Estimates for ideal, clean interfaces

Calculations on Pm-3m TbZn(100) on P63/mmc Sr(10-10) with ML-r²SCAN+rVV10 yield an interfacial work of separation of 1.39 J/m².

Calculations on cubic MgPd(110) grown on orthorhombic Mo2C(111) with ML-r²SCAN+rVV10 yield an interfacial work of separation of 2.91 J/m².

With ML-r²SCAN+rVV10, we obtain for tetragonal FeNi(001) grown on cubic GaAs(100) (remark: this method failed a lab check: work of separation) an interfacial work of separation of 2.47 J/m².

With ML-r²SCAN+rVV10, we obtain for cubic AlSb(110) grown on polar orthorhombic ZrO2(110) an interfacial work of separation of 1.21 J/m².

With ML-r²SCAN+rVV10, we obtain for cubic La(111) grown on B2 PrCd(111) an interfacial work of separation of 1.76 J/m².

Calculations on hexagonal Cd(0001) grown on tetragonal YSi2(101) with ML-r²SCAN+rVV10 yield an interfacial work of separation of 1.24 J/m².

Calculations on cubic YbHg(111) grown on α-W(110) with ML-r²SCAN+rVV10 yield an interfacial work of separation of 2.6 J/m².

Calculations on the Pt(111)/BeAl2O4(101) interface with ML-r²SCAN+rVV10 (remark: this method failed a lab check: a work of adhesion's change between two substrates) yield an interfacial work of separation of 1.43 J/m².

With ML-r²SCAN+rVV10, we obtain for the La(001)/Sr-terminated SrZrO3(010) interface (remark: this method failed a lab check: a work of adhesion's change between two substrates) an interfacial work of separation of 1.18 J/m².

Calculations on tetragonal Mo2B(101) grown on cubic Y2O3(110) with ML-r²SCAN+rVV10 (remark: this method failed a lab check: work of separation) yield an interfacial work of separation of 2.37 J/m².

With ML-r²SCAN+rVV10, we obtain for chalcopyrite AgGaTe2(110) grown on rhombohedral RbSmS2(10-14) an interfacial work of separation of 0.45 J/m².

Calculations on cubic BN(110) grown on cubic Xe(110) with ML-r²SCAN+rVV10 yield an interfacial work of separation of 0.18 J/m².